Estimated by a model fitted to DFT

Within ML-estimated r²SCAN+rVV10, a L10 MnPt(110)/tetragonal BaTe3(101) stack (remark: this method failed a lab check: work of separation) is found to have a work of separation of 1.73 J/m².
a hexagonal Ti2InN(0001)/tetragonal CoPt(001) stack was studied in ML-estimated r²SCAN+rVV10, where its work of separation equals 5.79 J/m².
Within ML-estimated r²SCAN+rVV10, a cubic LaRu2(110)/cubic Co2MnSi(110) stack is found to have a work of separation of 3.89 J/m².
Within ML-estimated r²SCAN+rVV10, a trigonal CaMg2As2(10-11)/tetragonal LaOBr(001) stack is found to have a work of separation of 0.36 J/m².
Within ML-estimated r²SCAN+rVV10, a hexagonal HfB2(0001)/tetragonal SrCu2O2(100) stack (remark: this method failed a lab check: work of separation) is found to have a work of separation of 2.76 J/m².
Within ML-estimated r²SCAN+rVV10, a cubic YSb(100)/cubic CdSe(110) stack (remark: this method failed a lab check: work of separation) is found to have a work of separation of 0.49 J/m².
Os(0001) on IrO2(110) (rutile structure) was studied in ML-estimated r²SCAN+rVV10 (remark: this method has passed no lab check, and failed one on pairs that react), where its work of separation equals 2.65 J/m².
Within ML-estimated r²SCAN+rVV10, a hexagonal WC(10-10)/chalcopyrite CuAlTe2(110) stack (remark: this method failed a lab check: work of separation) is found to have a work of separation of 1.4 J/m².
I4/mcm CoSn2(110) on Fm-3m BaS(100) was studied in ML-estimated r²SCAN+rVV10 (remark: this method failed a lab check: work of separation), where its work of separation equals 0.74 J/m².
Within ML-estimated r²SCAN+rVV10, Ti(0001) deposited on Mo2C(110) (remark: this method has passed no lab check, and failed one on pairs that react) is found to have a work of separation of 5.16 J/m².
Within ML-estimated r²SCAN+rVV10, a fcc Au(111)/rhombohedral B(10-11) stack (remark: this method failed a lab check: work of separation) is found to have a work of separation of 2.75 J/m².
RuAl(110) deposited on BaF2(110) was studied in ML-estimated r²SCAN+rVV10 (remark: this method failed a lab check: a work of adhesion's change between two substrates), where its work of separation equals 0.41 J/m².